cubic indium aluminum antimonide In7AlSb8 (space group F-43m, no. 216), hydrogen interstitial defect (H_i) | an ML model of the study of a defect (r2SCAN+rVV10, against HSE06's band edges) (remark: further charges may be stable) | formation energy of the defect with the Fermi level at mid-gap, under growth conditions that favour it: 1.79 eV
GdCuAs2 (space group P4/nmm), (102) surface | ML-DFT-r2SCAN | electron work function: 3.98 eV